{"formula": "Ca2Ir3Si5", "sg": "C2/c", "xc": "ML-DFT-r2SCAN", "reflectance at a wavelength of 550 nm [%]": 42.2}